Machine-learning estimates (not calculations):

ML-r²SCAN run on Na2UHfN4 (space group P2/m) finished: separation of the two highest valence bands in the VBM spin channel = 0.327 eV
ML-r2SCAN+rVV10 run on Tl2UCl6 (space group P21/c) finished: separation of the two highest valence bands in the VBM spin channel = 0.000 eV
ML-r2SCAN+rVV10 run on Si10H6Br2Cl4CuSe2 (space group C2/c) finished: separation of the two highest valence bands in the VBM spin channel = 0.009 eV
ML-r2SCAN+U run on CuCoTeO6 (space group C2) finished: separation of the two highest valence bands in the VBM spin channel = 0.105 eV
ML-r²SCAN run on CrInB4O10 (space group Cmcm) finished: separation of the two highest valence bands in the VBM spin channel = 0.005 eV
ML-r²SCAN run on Ba4Sm2Ni2O9 (space group P-4n2) finished: separation of the two highest valence bands in the VBM spin channel = 0.003 eV
ML-r2SCAN+rVV10 run on Fe(H2AsO2)3 (space group R-3) finished: separation of the two highest valence bands in the VBM spin channel = 0.024 eV
ML-r2SCAN+U+rVV10 run on Pu2MnPb3Cl18 (space group P21/c) finished: separation of the two highest valence bands in the VBM spin channel = 0.035 eV
ML-r2SCAN+U run on MnSiO3 (space group P-1) finished: separation of the two highest valence bands in the VBM spin channel = 0.032 eV
ML-r2SCAN+U run on CaNi9O10 (space group P4/mmm) finished: separation of the two highest valence bands in the VBM spin channel = 0.007 eV
ML-r²SCAN run on Co2Hg3H10 (space group C2/m) finished: separation of the two highest valence bands in the VBM spin channel = 0.159 eV
ML-r2SCAN+rVV10 run on Cd20H18Fe3N4O18 (space group P-1) finished: separation of the two highest valence bands in the VBM spin channel = 0.048 eV